Estimated by a model fitted to DFT

* HfZrO4 (Pc), Hf-on-O substitution as a nearest neighbour of an extra O atom between lattice sites, an ordered alloy: estimated HSE06 binding energy (positive if they attract) (Fermi level at the conduction band's bottom) 0.63 eV
* HfO2 (Pca21), lutetium substituting for hafnium next to titanium substituting for hafnium: surrogate HSE06 (remark: shallow levels aren't counted) 0/-1 thermodynamic level (from VBM) 0.7 eV
* hexagonal GaN, complex of a single Sr atom replacing Ga and an extra F atom between lattice sites at nearest-neighbour separation: ML-HSE06 (remark: shallow levels aren't counted) ε(0/-1) above the valence band maximum 1.05 eV
* 4H-SiC, nearest-neighbor pair of Zn substituting for Si and Pt on the C site: ML-HSE06 energy gain upon Pt_C(+1) + Zn_Si(-2) → Pt_C–Zn_Si(-1) 2.21 eV
* alpha-Al2O3 (R-3c), nearest-neighbour configuration of one Li atom in place of a host Al atom and interstitial C: estimated HSE06 binding energy (positive if they attract) (Li_Al(-2) + C_i(0) → Li_Al–C_i(-2)) 0.61 eV